hexagonal Mg(10-10)/tetragonal HgCdTe<sub>2</sub>(100) [zincblende (110)] interface; ML-r2SCAN+rVV10 with HSE06 band edges (remark: this method failed a lab check); hole Schottky barrier 0.78 eV
Sr<sub>4</sub>CuS<sub>8</sub> (R-3m, #166); ML-r2SCAN; μ<sub>0M</sub> 0.016 T
Pt<sub>4</sub>TaHf (P2/m, #10); ML-r2SCAN+rVV10; ε<sub>2</sub>^inter(3 eV) 20.4
AlPt<sub>4</sub>Ti<sub>3</sub>Ge<sub>4</sub> (R3m, #160); ML-r2SCAN; ratio of absorption cross-section to particle volume for a small sphere suspended in water at wavelengths of 400 to 700 nm 8.35 μm²/μm³
SmRbO<sub>2</sub> (P2<sub>1</sub>/m, #11); ML-r2SCAN; density 6.11 g/cc
AgScPtO4 (Imma); ML-r2SCAN+U shifted to the HSE06 gap; refractive index for 589 nm light polarised parallel to the c-axis 2.56
Mg<sub>5</sub>HfLa<sub>6</sub> (Cmmm, #65); ML-r2SCAN; ε<sub>2</sub>^inter(2 eV) 18.2
Bi<sub>2</sub>Sn<sub>5</sub>Sb<sub>10</sub>P (I4/mmm, #139); ML-r2SCAN+rVV10; optical reflectivity R at 550 nm 82.9 %